the HgMgSe (Hg content 37.5%)/In0.625Ga0.375As0.9375Sb0.0625 heterojunction (substrate: GaAs(001)) was studied in ML-HSE06 + SOC (remark: this method failed a lab check), where its conduction-band offset (In0.625Ga0.375As0.9375Sb0.0625 minus Hg0.375Mg0.625Se) equals -0.07 eV. the ZnSSe (Se content 6.25%)/GaAs heterojunction (substrate: GaAs(001)) was studied in ML-HSE06 + SOC (remark: this method failed a lab check), where its conduction-band offset (GaAs minus ZnS0.9375Se0.0625) equals -0.14 eV. Within ML-HSE06 + SOC, the In0.0625Al0.125Ga0.8125As0.3125P0.6875/AlGaAs (Al content 62.5%) heterojunction (substrate: GaAs(110)) (remark: this method failed a lab check) is found to have a conduction-band offset (Al0.625Ga0.375As minus In0.0625Al0.125Ga0.8125As0.3125P0.6875) of 0.06 eV. the In0.1875Ga0.8125As0.625P0.125Sb0.25/InGaAs (In content 56.25%) heterojunction (substrate: In0.625Al0.375As(001)) was studied in ML-HSE06 + SOC (remark: this method failed a lab check), where its conduction-band offset (In0.5625Ga0.4375As minus In0.1875Ga0.8125As0.625P0.125Sb0.25) equals -0.25 eV. the InP/Al0.4375Ga0.5625As0.25Sb0.75 heterojunction (substrate: InP(001)) was studied in ML-HSE06 + SOC (remark: this method failed a lab check), where its conduction-band offset (Al0.4375Ga0.5625As0.25Sb0.75 minus InP) equals 0.70 eV. the In0.3125Al0.3125Ga0.375As0.625Sb0.375/Al0.1875Ga0.8125As0.6875Sb0.3125 heterojunction (substrate: GaP(001)) was studied in ML-HSE06 + SOC (remark: this method failed a lab check), where its conduction-band offset (Al0.1875Ga0.8125As0.6875Sb0.3125 minus In0.3125Al0.3125Ga0.375As0.625Sb0.375) equals 0.20 eV. the AlAsSb (Sb content 93.75%)/Cd0.375Mg0.625S0.125Se0.875 heterojunction (substrate: InAs(001)) was studied in ML-HSE06 + SOC (remark: this method failed a lab check), where its conduction-band offset (Cd0.375Mg0.625S0.125Se0.875 minus AlAs0.0625Sb0.9375) equals -0.73 eV. the In0.0625Al0.9375As0.0625P0.9375/In0.4375Al0.125Ga0.4375As0.5P0.5 heterojunction (substrate: In0.625Ga0.375P(110)) was studied in ML-HSE06 + SOC (remark: this method failed a lab check), where its conduction-band offset (In0.4375Al0.125Ga0.4375As0.5P0.5 minus In0.0625Al0.9375As0.0625P0.9375) equals 0.11 eV. the AlGaSb (Al content 56.25%)/InAsP (P content 18.75%) heterojunction (substrate: In0.625Al0.375As(001)) was studied in ML-HSE06 + SOC (remark: this method failed a lab check), where its conduction-band offset (InAs0.8125P0.1875 minus Al0.5625Ga0.4375Sb) equals -1.06 eV. Si0.71875Ge0.28125/MgS0.625Se0.375 on Ge(110) was studied in ML-HSE06 + SOC (remark: this method failed a lab check), where its conduction-band offset (MgS0.625Se0.375 minus Si0.71875Ge0.28125) equals 0.55 eV. the In0.5Ga0.5As0.0625Sb0.9375/AlAsSb (Sb content 75%) heterojunction (substrate: InP(001)) was studied in ML-HSE06 + SOC (remark: this method failed a lab check), where its conduction-band offset (AlAs0.25Sb0.75 minus In0.5Ga0.5As0.0625Sb0.9375) equals 0.26 eV. Within ML-HSE06 + SOC, the SiSn (Sn content 6.25%)/Al0.8125Ga0.1875As0.875P0.125 heterojunction (substrate: InP(110)) (remark: this method failed a lab check) is found to have a conduction-band offset (Al0.8125Ga0.1875As0.875P0.125 minus Si0.9375Sn0.0625) of 0.62 eV. Within ML-HSE06 + SOC, the In0.125Al0.375Ga0.5N/InGaN (In content 25%) heterojunction (substrate: Mg0.3125Zn0.6875O(10−10)) (remark: this method failed a lab check) is found to have a conduction-band offset (In0.25Ga0.75N minus In0.125Al0.375Ga0.5N) of -0.63 eV. the Al0.0625Ga0.9375As0.1875Sb0.8125/InAlAs (In content 81.25%) heterojunction (substrate: InP(001)) was studied in ML-HSE06 + SOC (remark: this method failed a lab check), where its conduction-band offset (In0.8125Al0.1875As minus Al0.0625Ga0.9375As0.1875Sb0.8125) equals -0.65 eV. the MgSSe (Se content 68.75%)/In0.1875Al0.25Ga0.5625As0.3125Sb0.6875 heterojunction (substrate: InP(110)) was studied in ML-HSE06 + SOC (remark: this method failed a lab check), where its conduction-band offset (In0.1875Al0.25Ga0.5625As0.3125Sb0.6875 minus MgS0.3125Se0.6875) equals -0.16 eV. Zn0.6875Cd0.3125Se/Cd0.125Mg0.875Se on InP(001) was studied in ML-HSE06 + SOC (remark: this method failed a lab check), where its conduction-band offset (Cd0.125Mg0.875Se minus Zn0.6875Cd0.3125Se) equals 0.59 eV. AlAs0.875Sb0.125/In0.1875Ga0.8125As0.8125P0.1875 on AlAs(110) was studied in ML-HSE06 + SOC (remark: this method failed a lab check), where its conduction-band offset (In0.1875Ga0.8125As0.8125P0.1875 minus AlAs0.875Sb0.125) equals -0.09 eV. the InGaSb (In content 25%)/Zn0.75Cd0.25Se0.1875Te0.8125 heterojunction (substrate: GaSb(001)) was studied in ML-HSE06 + SOC (remark: this method failed a lab check), where its conduction-band offset (Zn0.75Cd0.25Se0.1875Te0.8125 minus In0.25Ga0.75Sb) equals 0.34 eV. the Cd0.4375Mg0.5625S0.9375Se0.0625/InAsP (P content 37.5%) heterojunction (substrate: ZnSe(001)) was studied in ML-HSE06 + SOC (remark: this method failed a lab check), where its conduction-band offset (InAs0.625P0.375 minus Cd0.4375Mg0.5625S0.9375Se0.0625) equals -0.48 eV. the AlGaSb (Al content 62.5%)/Zn0.375Cd0.0625Mg0.5625S0.75Se0.125Te0.125 heterojunction (substrate: GaP(001)) was studied in ML-HSE06 + SOC (remark: this method failed a lab check), where its conduction-band offset (Zn0.375Cd0.0625Mg0.5625S0.75Se0.125Te0.125 minus Al0.625Ga0.375Sb) equals 0.34 eV. Within ML-HSE06 + SOC, the GeSn (Sn content 9.375%)/GaAs0.125P0.5Sb0.375 heterojunction (substrate: GaAs(001)) (remark: this method failed a lab check) is found to have a conduction-band offset (GaAs0.125P0.5Sb0.375 minus Ge0.90625Sn0.09375) of 0.41 eV. the SiGe (Ge content 53.125%)/SiGe (Ge content 25%) heterojunction (substrate: Si0.25Ge0.75(001)) was studied in ML-HSE06 + SOC (remark: this method failed a lab check), where its conduction-band offset (Si0.75Ge0.25 minus Si0.46875Ge0.53125) equals -0.27 eV. Within ML-HSE06 + SOC, the ZnSeTe (Te content 37.5%)/InAs heterojunction (substrate: InP(001)) (remark: this method failed a lab check) is found to have a conduction-band offset (InAs minus ZnSe0.625Te0.375) of -0.98 eV. Within ML-HSE06 + SOC, the In0.125Al0.375Ga0.5As0.125P0.875/GaAsP (P content 87.5%) heterojunction (substrate: InP(001)) (remark: this method failed a lab check) is found to have a conduction-band offset (GaAs0.125P0.875 minus In0.125Al0.375Ga0.5As0.125P0.875) of -0.11 eV. Al0.1875Ga0.8125Sb/In0.875Al0.125As0.5Sb0.5 on GaAs0.3125Sb0.6875(110) was studied in ML-HSE06 + SOC (remark: this method failed a lab check), where its conduction-band offset (In0.875Al0.125As0.5Sb0.5 minus Al0.1875Ga0.8125Sb) equals -0.48 eV. the In0.75Al0.1875Ga0.0625As/CdSeTe (Te content 50%) heterojunction (substrate: GaSb(001)) was studied in ML-HSE06 + SOC (remark: this method failed a lab check), where its conduction-band offset (CdSe0.5Te0.5 minus In0.75Al0.1875Ga0.0625As) equals 0.34 eV. Within ML-HSE06 + SOC, the In0.125Al0.875As0.3125P0.6875/InAs heterojunction (substrate: GaAs(110)) (remark: this method failed a lab check) is found to have a conduction-band offset (InAs minus In0.125Al0.875As0.3125P0.6875) of -0.59 eV. Within ML-HSE06 + SOC, In0.4375Ga0.5625As/GaSb on In0.875Al0.125As(001) (remark: this method failed a lab check) is found to have a conduction-band offset (GaSb minus In0.4375Ga0.5625As) of 0.86 eV. Within ML-HSE06 + SOC, the In0.625Al0.25Ga0.125As/AlGaSb (Al content 50%) heterojunction (substrate: InP(001)) (remark: this method failed a lab check) is found to have a conduction-band offset (Al0.5Ga0.5Sb minus In0.625Al0.25Ga0.125As) of 0.71 eV. the AlAsSb (Sb content 18.75%)/InP heterojunction (substrate: AlAs0.75Sb0.25(001)) was studied in ML-HSE06 + SOC (remark: this method failed a lab check), where its conduction-band offset (InP minus AlAs0.8125Sb0.1875) equals -0.40 eV. GaAs/In0.3125Al0.125Ga0.5625P on GaAs(001) was studied in ML-HSE06 + SOC (remark: this method failed a lab check), where its conduction-band offset (In0.3125Al0.125Ga0.5625P minus GaAs) equals 0.27 eV. the Hg0.125Zn0.875Se0.3125Te0.6875/GaAsSb (Sb content 31.25%) heterojunction (substrate: InP(110)) was studied in ML-HSE06 + SOC (remark: this method failed a lab check), where its conduction-band offset (GaAs0.6875Sb0.3125 minus Hg0.125Zn0.875Se0.3125Te0.6875) equals -0.53 eV.